A fitted model's guesses for real and hypothetical materials

When ScCuGa2 [Cmcm] is calculated with ML-DFT-r2SCAN, the shear modulus of elasticity is 60 GPa.
We ran ML-DFT-r2SCAN on trigonal Cu2YLaGeSi [P3m1] and found that its shear modulus of elasticity is 55 GPa.